Estimates, from a fitted model

# ML-estimated C13 [GPa]
Cs2Ca2BaClI7: 8.1
SnC: 82
Ti0.8Ce0.2O2: 122
LuRh2B2C: 163
GdNi2GeB2: 115
Ba2Pd17: 116
Ce3Si2: 28.4
Si3Ni5 (I4/mcm): 133
AgRbMoO4: 27.7
Mn1.98Cr0.02Au: 72
AlSi2: 51
Cd2RuSe4 (I4/mmm): 30.5
PtSiO4: 111
LuSeH: 41.9
Mg2Ni11W3O22: 115
Nb0.05V0.95: 141
RbIn: 8.9
Ca3LaF9: 54
Sr3Si2O7: 59
LuMg2: 25.4
Ru0.49Ge0.51O2: 174
Pd0.94C0.06CrSbO6: 109
MoN2: 199
BaEu2RuO5: 81
Nd2RuI6O20: 28.7
AlO: 66
Ba0.8Pb0.2O1.968: 40.7
MnGaRh (P-62m): 106